A fitted model's guesses for possibly hypothetical materials:

ML-r2SCAN+rVV10 gives amorphous Ti28.9La3Ta1.7O66.4 (remark: a learned potential made the glass) a formation energy per atom of -3.35 eV/atom.